# Machine-learning estimates for known or invented materials (not calculations)

## Cu2CdGeSe2S2 in C2, Sm on Cd's site, in the growth that favours it most
ML-r²SCAN with HSE06 band edges results
remark: further charges may be stable
formation energy with the Fermi level at midgap: 1.37 eV

## CsI in Pm-3m, cubic, Te on the I site
an ML model of the study of a defect (r²SCAN+rVV10, against HSE06's band edges) results
remark: further charges may be stable
formation energy of the defect with the Fermi level at mid-gap, under growth conditions that favour it: 0.57 eV

## alumotantite (TaAlO4), Fe on the Al site
an ML model of the study of a defect (r²SCAN, against HSE06's band edges) results
remark: further charges may be stable
formation energy of the defect with the Fermi level at mid-gap, under growth conditions that favour it: 0.32 eV

## ordered Ga0.5In0.5N in P3m1, trigonal, Ga vacancy, at the allowed chemical potentials that minimize its formation energy
ML-r²SCAN with HSE06 band edges results
remark: further charges may be stable
formation energy with the Fermi level at midgap: 5.39 eV